Surrogate-model predictions

## cubic CoSi2(111) with a trigonal Ti3O(0001) overlayer
estimated r2SCAN+rVV10 results
ideal work of separation: 4.42 J/m²

## monoclinic NbTe2(20-1) with an orthorhombic Cu3Al(001) overlayer
estimated r2SCAN+rVV10 results
ideal work of separation: 1.02 J/m²

## tetragonal MnGa(001) with a tetragonal Nb3Si(100) overlayer
estimated r2SCAN+rVV10 results
ideal work of separation: 3.92 J/m²

## Fm-3m Co2MnGe(100) on Fd-3m LaPt2(100)
estimated r2SCAN+rVV10 results
ideal work of separation: 3.61 J/m²

## orthorhombic RuB2(001) with a cubic TmIn3(100) overlayer
estimated r2SCAN+rVV10 results
ideal work of separation: 3.22 J/m²

## hexagonal MnBi(10-10) with a cubic LaMg2(111) overlayer
estimated r2SCAN+rVV10 results
ideal work of separation: 1.65 J/m²

## cubic SrSe(100) with a cubic LaMg(100) overlayer
estimated r2SCAN+rVV10 results
remark: this method failed a lab check: work of separation
ideal work of separation: 0.64 J/m²

## cubic In2O3(110) with a tetragonal TaP(103) overlayer
estimated r2SCAN+rVV10 results
remark: this method failed a lab check: work of separation
ideal work of separation: 1.63 J/m²